# Values estimated by a neural network for possibly hypothetical materials (not calculations)

We ran ML-r2SCAN on a learned potential's paths on vanadium vacancy migration in Mo3V2C (space group P4132, cubic) (path: the easiest) and found that its migration barrier Em is 1.45 eV.

We ran ML-HSE06 on a learned potential's paths on Y vacancy migration in Y2O3 (space group Ia-3, cubic) (ion charge: 3, path: the easiest) and found that its migration barrier Em is 2.46 eV.

When S vacancy migration in TaTiGe3Se2S4 (space group P4mm, tetragonal) (path: the easiest) is calculated with ML-r2SCAN+rVV10 on a learned potential's paths, the migration barrier Em is 1.40 eV.

When Zn vacancy migration in CaZn2 (space group P63/mmc, hexagonal) (path: the easiest) is calculated with ML-r2SCAN on a learned potential's paths, the migration barrier Em is 0.66 eV.

When Zn vacancy migration in ScZn (space group Fm-3m, cubic) (path: the easiest) is calculated with ML-r2SCAN on a learned potential's paths, the migration barrier Em is 1.19 eV.

When La vacancy migration in LaTiO3 (space group Pnma, orthorhombic) (ion charge: 3, path: the easiest) is calculated with ML-r2SCAN+U on a learned potential's paths, the migration barrier Em is 2.72 eV.

When Zn migration by the vacancy mechanism in Zn4Se3S (space group P-43m) (charge: 2, path: the easiest) is calculated with ML-HSE06 on a learned potential's paths, the migration barrier Em is 1.13 eV.

We ran ML-r2SCAN on a learned potential's paths on diffusion of interstitial Al in Al3N (space group Pm-3m, cubic) (ion charge: 1, path: the easiest) and found that its migration barrier Em is 0.42 eV.

When Ba vacancy migration in Ba2CoSi2O7 (space group P-421m, tetragonal) (ion charge: 2, path: the easiest) is calculated with ML-r2SCAN+U on a learned potential's paths, the migration barrier Em is 1.20 eV.

We ran ML-r2SCAN on a learned potential's paths on S vacancy migration in Pu3AsS2 (space group P-3m1, trigonal) (path: the easiest) and found that its migration barrier Em is 2.50 eV.

When diffusion of interstitial In in InAlN2 (space group P-4m2, tetragonal) (ion charge: 3, path: the easiest) is calculated with ML-r2SCAN on a learned potential's paths, the migration barrier Em is 0.95 eV.

We ran ML-r2SCAN on a learned potential's paths on Na migration by the vacancy mechanism in NaGaO2 (space group I4/mmm) (charge: 1, path: the easiest) and found that its migration barrier Em is 0.54 eV.

When diffusion of interstitial Sn in La12Ni5Sn (space group Immm, orthorhombic) (path: the easiest) is calculated with ML-r2SCAN on a learned potential's paths, the migration barrier Em is 0.74 eV.

We ran ML-r2SCAN on a learned potential's paths on diffusion of interstitial O in MnSc3O6 (space group R3, rhombohedral) (path: the easiest) and found that its migration barrier Em is 0.99 eV.

When Ba vacancy migration in Ba4F5 (space group Pbam, orthorhombic) (path: the easiest) is calculated with ML-r2SCAN on a learned potential's paths, the migration barrier Em is 0.95 eV.

When diffusion of interstitial Ca in CaNi (space group Pm-3m, cubic) (path: the easiest) is calculated with ML-r2SCAN on a learned potential's paths, the migration barrier Em is 0.09 eV.

When Sc vacancy migration in Sc6WO12 (space group R-3, rhombohedral) (ion charge: 3, path: the easiest) is calculated with ML-HSE06 on a learned potential's paths, the migration barrier Em is 2.26 eV.

We ran ML-HSE06 on a learned potential's paths on Ni vacancy migration in Co3Ni6AsO12 (space group Pnnm, orthorhombic) (ion charge: 2, path: the easiest) and found that its migration barrier Em is 1.11 eV.

When O vacancy migration in Ba3Ti2O7 (space group I4/mmm, tetragonal) (ion charge: -2, path: the easiest) is calculated with ML-HSE06 on a learned potential's paths, the migration barrier Em is 0.68 eV.

When Ag vacancy migration in Ag3AsS4 (space group Pmn21, orthorhombic) (ion charge: 1, path: the easiest) is calculated with ML-HSE06 on a learned potential's paths, the migration barrier Em is 0.34 eV.

When diffusion of interstitial Be in BeCd7Te8 (space group F-43m, cubic) (ion charge: 2, path: the easiest) is calculated with ML-r2SCAN+rVV10 on a learned potential's paths, the migration barrier Em is 0.80 eV.

When Cu vacancy migration in Cu3Si2O7 (space group I4/mmm, tetragonal) (ion charge: 2, path: the easiest) is calculated with ML-HSE06 on a learned potential's paths, the migration barrier Em is 1.35 eV.

We ran ML-HSE06 on a learned potential's paths on Te migration by the vacancy mechanism in CsRbTe2Rh2O12 (space group P21) (charge: 2, path: the easiest) and found that its migration barrier Em is 1.91 eV.

When diffusion of interstitial La in La2RhZn (space group P21/m, monoclinic) (path: the easiest) is calculated with ML-r2SCAN on a learned potential's paths, the migration barrier Em is 0.36 eV.

We ran ML-r2SCAN on a learned potential's paths on diffusion of interstitial Ni in NiF2 (space group P42/mnm, tetragonal) (ion charge: 2, path: the easiest) and found that its migration barrier Em is 0.95 eV.

When B vacancy migration in PoRh2B2 (space group I4/mcm, tetragonal) (path: the easiest) is calculated with ML-r2SCAN on a learned potential's paths, the migration barrier Em is 2.01 eV.

When diffusion of interstitial N in Nb2N3 (space group Pnma, orthorhombic) (path: the easiest) is calculated with ML-r2SCAN on a learned potential's paths, the migration barrier Em is 1.06 eV.

When Al migration by the interstitial mechanism in HfAl2 (space group Fm-3m) (path: the easiest) is calculated with ML-r2SCAN on a learned potential's paths, the migration barrier Em is 0.57 eV.

We ran ML-r2SCAN+rVV10 on a learned potential's paths on Te migration by the vacancy mechanism in TiTe2 (space group C2/m) (path: the easiest) and found that its migration barrier Em is 0.89 eV.

We ran ML-r2SCAN+rVV10 on a learned potential's paths on diffusion of interstitial Mg in MgAsPF12 (space group Cmm2, orthorhombic) (ion charge: 2, path: the easiest) and found that its migration barrier Em is 1.18 eV.

When O vacancy migration in Ga2O3 (space group Immm, orthorhombic) (ion charge: 2, path: the easiest) is calculated with ML-r2SCAN+U on a learned potential's paths, the migration barrier Em is 1.30 eV.

We ran ML-HSE06 on a learned potential's paths on Ti vacancy migration in Ti2GeO6 (space group I41/amd, tetragonal) (ion charge: 2, path: the easiest) and found that its migration barrier Em is 1.92 eV.